Estimated by a model fitted to DFT

formula	case	method	remark	result
rutile TiO2	B on Ti's site next to interstitial Be	surrogate HSE06	-	binding energy at E_F = mid-gap 0.83 eV
monoclinic ZrO2	complex of Ag in place of one Zr atom and S substituting for O	estimated HSE06	shallow levels aren't counted	transition level above valence band (+1/-1) 2.3 eV
In0.5Ga0.5As, with In and Ga in alternate (001) planes (the real alloy is mostly random)	nearest-neighbor pair of Te substituting for As and a Fe_In substitution	estimated HSE06	shallow levels aren't counted	transition level above valence band (+1/0) 0.01 eV
bulk 2H-MoS2	1NN complex of the B-on-Mo substitution with a vacant S site	estimated HSE06	-	binding energy (positive if they attract) (Fermi level at mid-gap) 0.99 eV